Approximate values from a learned model for possibly hypothetical materials (not simulated directly):

formula, symmetry, system, method, remark, result
Sn9CoTaTe8Se3, "P3m1, No. 156", -, ML-r2SCAN+rVV10, -, shear modulus of elasticity 20.6 GPa
Fe3TaTi2, "P4/mmm, No. 123", -, ML-r²SCAN, -, ω_p 4.28 eV
AuRh4Zr5, "P4/mmm, No. 123", -, ML-r²SCAN, -, shear modulus of elasticity 30.8 GPa
(0001) Tm2K2Sb2O7 surface, "P-3m1, No. 164", -, ML-r²SCAN, 4f levels left out, valence band maximum below the vacuum level 4.38 eV
Hf2BeO5, "Cmcm, No. 63", -, ML-r²SCAN, -, incompressibility 172 GPa
amorphous Ge25Si16Sb38Te21 (at.%), -, -, ML-r2SCAN+D3, a learned potential made the glass, ΔE_form 0.06 eV per atom
Ga6Mg5O14, "Cmc21, No. 36", -, ML-HSE06, -, predicted band gap E_g 4.45 eV
PdLaF5, "C2/c, No. 15", calculated at 300 K, ML-r²SCAN, -, isotope-pure lattice thermal conductivity (LTC) 1.76 W m-1 K-1
(001) ZnCu3Y4 surface, "Pmmm, No. 47", -, an ML model of the study of adsorption in HSE06 (starting from r2SCAN's structures), -, hydrogen adsorption energy calculated with the HSE06 hybrid functional -0.81 eV
(001) CrCsP2O7 surface, "P21/c, No. 14", from the bulk band edges, ML-r2SCAN+U, -, valence band maximum below the vacuum level 6.91 eV
hexagonal NdGa2(0001)/orthorhombic Nb3B4(001) stack, -, -, ML-r2SCAN+rVV10, this method failed a lab check, separation work 3.48 J/m^2
ScN, "P1, No. 1", hafnium dopant on a scandium site, ML-HSE06, further charges may be stable, (+/0) CTL above the VBM 1.27 eV